These calculated values have been blurred a little, so none is exact

| Compound | Symmetry | System | Method | Remark | Result |
|---|---|---|---|---|---|
| Al2O3 | R-3c | S hopping via vacancies, corundum, on O's site, paired with a vacancy of O, charge +2 | approximate r2SCAN | - | energy barrier for diffusion (excluding formation) (in all three dimensions) 2.27 eV |
| zinc-blende ZnTe | - | As_Te + V_Te complex with charge +1 | approximate r2SCAN | - | activation energy for migration (in all three dimensions) 2.44 eV |
| hexagonal La2O3 | - | Al in place of one La atom paired with substitutional Ge on the La sublattice | approximate HSE06 | - | energy released by the reaction Al_La(0) + Ge_La(+1) → Al_La–Ge_La(+1) 0.12 eV |
| hexagonal GaN | - | As replacing a N atom next to a F atom at an interstitial site | approximate HSE06 | As_N–F_i can rearrange into a lower defect; the host may rearrange around As_N–F_i(+3); F_i can rearrange into a lower defect | charge-conserving binding energy for As_N(+1) + F_i(+1) + h⁺ → As_N–F_i(+3) 2.36 eV |
| HfO2 | Pca21 | interstitial O next to interstitial O | approximate HSE06 | - | binding energy of the pair in charge state 0 -0.11 eV |
| rhombohedral LaAlO3 | - | V_Al-H_i complex | approximate HSE06 | - | binding energy evaluated at the conduction band's bottom -0.08 eV |
| ZB InP | - | vacant In site in the first coordination shell of a vacancy on the P sublattice | approximate HSE06 | v_In can rearrange into a lower defect | binding energy of the complex formed via v_In(-3) + v_P(+1) → v_In–v_P(-2) 2.21 eV |
| monoclinic ZrO2 | P21/c | Si_Zr-Si_Zr complex | approximate HSE06 | - | binding energy with pair and constituents neutral 1.24 eV |
| rock-salt MgO | - | B substituting for Mg paired with N substituting for O | approximate HSE06 | - | energy lowering upon pairing, B_Mg(-1) + N_O(-1) → B_Mg–N_O(-2) 1.4 eV |
| monoclinic Ga2O3 | - | Si_Ga substitution paired with an extra, interstitial O atom | approximate HSE06 | - | neutral binding energy 0.97 eV |
| zinc-blende GaP | F-43m | missing Ga atom | approximate HSE06 | v_Ga can rearrange into a lower defect | location of ε(0/-1) above the valence band edge -0.03 eV |
| zinc-blende GaSb | F-43m | vacant Sb site | approximate HSE06 | v_Sb(-1) can rearrange into a lower defect; v_Sb(-2) can rearrange into a lower defect; v_Sb can rearrange into a lower defect; at or just beyond a band edge in HSE06 | -1/-2 ionization level above the VBM 0.93 eV |
| alpha-quartz SiO2 | - | C_O-C_Si pair | approximate HSE06 | C_O–C_Si(-2) has rearranged away from the named sites | (0/-2) level measured from the valence band maximum 5.49 eV |
| tetragonal SrTiO3 | - | one Mg atom in place of a host Ti atom in the first coordination shell of Mg at a site normally held by Ti | approximate HSE06 | sensitive to the host's soft mode; the perfect host can distort, which the reference lacks | binding energy (positive if they attract) (Fermi level at the conduction band's bottom) -0.62 eV |
| HfZrO4 | Pc | hydrogen atom at an interstitial site beside yttrium on the zirconium site, an ordered alloy | approximate HSE06 | - | binding energy of the 0 complex 0.57 eV |
| diamond cubic Si | Fd-3m | B on the Si sublattice with the O interstitial as its nearest neighbour | approximate HSE06 | - | E_B (neutral) 0.04 eV |